γ′-Cu$_3$Al(001) on top of cubic PbSe(100)
functional: ML-r²SCAN+rVV10
interface dipole potential: 0.75 eV